Estimates only: a machine-learned model predicted what each named method would give, and no value below is a calculation or measurement. Some random noise has been added.

With exchange and correlation described by surrogate HSE, the sequential binding energy (energy with which the preformed neutral cluster holds one further neutral interstitial) for a single copper interstitial attached to a vacant site bordered by one Ge in substitutional positions in diamond cubic Si is about 3.70 eV.
With the surrogate HSE functional, the binding energy (positive if they attract) (between neutral defects) for the Cd_Ge–Y_Ge pair in Ge works out to 1.43 eV.
Applied to the La-Au pair (La_Si–Au_i) in zinc-blende Si0.5Ge0.5 (compositionally ordered alloy), surrogate HSE gives the complex binding energy (isolated defects minus complex) for neutral pair from neutral constituents as 1.7 eV.
With exchange and correlation described by surrogate HSE, the association energy for neutral pair from neutral constituents (positive if bound) for the (Ga_Ge–Nb_Ge) defect complex in diamond-cubic germanium (Fd-3m, No. 227) is 0.6 eV.
According to surrogate HSE, the pair binding energy for neutral defects (energy cost of separating the pair) for a Li–Se defect pair (Li_Ge–Se_Ge) in diamond-cubic germanium equals 2.65 eV.
Entry for a dopant-vacancy complex of composition C2AlV in Si (remark: all defects neutral): surrogate HSE total cluster binding energy = about 2.3 eV.
